Estimates for ideal, clean interfaces

crystal  functional  remark  work of separation [J/m^2]
hexagonal MoS2(0001) grown on tetragonal CuInS2(101)  ML-predicted r2SCAN+rVV10  -  0.27
hexagonal CuS(0001) grown on tetragonal TiAl(001)  ML-predicted r2SCAN+rVV10  -  5.5
defect chalcopyrite ZnAl2Se4(100) grown on orthorhombic CaTiO3(010)  ML-predicted r2SCAN+rVV10  -  0.39
tetragonal Ba2ZnN2(110) grown on monoclinic Ta2O5(100)  ML-predicted r2SCAN+rVV10  -  1.18
trigonal Pr2O2S(01-11) grown on hexagonal MgTe(11-20)  ML-predicted r2SCAN+rVV10  -  0.52
monoclinic Cu6Sn5(001) grown on orthorhombic PtSi(101)  ML-predicted r2SCAN+rVV10  -  2.22
cubic YZn(110) grown on cubic TaC(100)  ML-predicted r2SCAN+rVV10  -  2.38
hexagonal Ta5N6(0001) grown on β-Co(111)  ML-predicted r2SCAN+rVV10  -  2.98
LiF(110)/CuAu(101) interface  ML-predicted r2SCAN+rVV10  this method failed a lab check: a work of adhesion's change between two substrates  0.54
TiSi-terminated Ti5Si3(0001)/Cd(0001) interface  ML-predicted r2SCAN+rVV10  this method has passed no lab check, and failed one on pairs that react  1.78
cubic NdB6(111) grown on TaN(11-20) [P-6m2]  ML-predicted r2SCAN+rVV10  -  3.11
cubic CsPbCl3(100) grown on cubic RuS2(100)  ML-predicted r2SCAN+rVV10  -  0.58
LaPO4(010)/Mg(0001) interface  ML-predicted r2SCAN+rVV10  this method failed a lab check: a work of adhesion's change between two substrates  0.52
orthorhombic Cr3C2(101) grown on tetragonal AlGaAs2(100) [zincblende (110)]  ML-predicted r2SCAN+rVV10  this method failed a lab check: work of separation  2.5
rhombohedral Bi(01-12) grown on tetragonal TiAlN2(001) [rock salt (100)]  ML-predicted r2SCAN+rVV10  -  1.26
hexagonal MoN(10-10) grown on tetragonal V3B2(201)  ML-predicted r2SCAN+rVV10  -  4.72
cubic BaZrO3(110) grown on orthorhombic PtGeSe(010)  ML-predicted r2SCAN+rVV10  -  0.53
NiGe(210)/Ir(111) interface  ML-predicted r2SCAN+rVV10  this method has passed no lab check, and failed one on pairs that react  3.4
I4/mmm Rb2CaH4(001) on P3121 BeF2(10-11)  ML-predicted r2SCAN+rVV10  -  0.36
body-centered cubic Li(110) grown on cubic YZn(100)  ML-predicted r2SCAN+rVV10  -  1.7
cubic ScPt3(111) grown on face-centered cubic Pd(111)  ML-predicted r2SCAN+rVV10  -  4.1
C2/m CuAl(11-2) on P6/mmm ScB2(10-11)  ML-predicted r2SCAN+rVV10  -  3.09
tetragonal ZrAl3(001) grown on tetragonal ZnSiAs2(100)  ML-predicted r2SCAN+rVV10  this method failed a lab check: work of separation  1.48
P63/mmc Ti2InN(0001) on R-3m Pt3Te4(0001)  ML-predicted r2SCAN+rVV10  -  2.68
cubic SrHg(110) grown on SiO2(101) [P43212]  ML-predicted r2SCAN+rVV10  this method failed a lab check: work of separation  2.49
cubic YSb(100) grown on cubic LaNi2(111)  ML-predicted r2SCAN+rVV10  -  1.47
R-3 SbI3(0001) on P-3m1 Nd2O3(0001)  ML-predicted r2SCAN+rVV10  -  0.31
hexagonal Tc(10-11) grown on orthorhombic ZrSi(010)  ML-predicted r2SCAN+rVV10  -  4.95
Pnma FeB(001) on P-3m1 SrZn2P2(10-11)  ML-predicted r2SCAN+rVV10  this method failed a lab check: work of separation  1.18
body-centered cubic Li(111) grown on cubic YZn(111)  ML-predicted r2SCAN+rVV10  -  1.81
orthorhombic PtSi(100) grown on InSe(0001) [P-6m2]  ML-predicted r2SCAN+rVV10  this method failed a lab check: work of separation  0.4
R-3 CaPdF6(10-11) on Fd-3m C(100)  ML-predicted r2SCAN+rVV10  -  0.55